These calculated values have been blurred a little, so none is exact

{"compound": "m-zirconium oxide", "system": "calcium atom occupying a zirconium lattice site next to a calcium atom occupying a zirconium lattice site", "method": "approximate HSE06", "remark": "the host may rearrange around Ca_Zr–Ca_Zr(-1); the host may rearrange around Ca_Zr–Ca_Zr(-2)", "(-1/-2) thermodynamic transition level above the valence band edge [eV]": 0.98}
{"compound": "4H-silicon carbide", "space_group": "P63mc", "system": "gallium atom occupying a silicon lattice site next to a gallium atom occupying a silicon lattice site", "method": "approximate HSE06", "(0/-1) thermodynamic transition level above the valence band edge [eV]": -0.19}
{"compound": "m-hafnium dioxide", "system": "scandium atom occupying a hafnium lattice site next to a calcium atom occupying a hafnium lattice site", "method": "approximate HSE06", "remark": "the host may rearrange around Ca_Hf–Sc_Hf(-1)", "(-1/-3) thermodynamic transition level above the valence band edge [eV]": 1.89}
{"compound": "alpha-Al2O3", "space_group": "R-3c", "system": "Ca on Al's site next to Cl on O's site", "method": "approximate HSE06", "(+2/+1) thermodynamic transition level above the valence band edge [eV]": 0.27}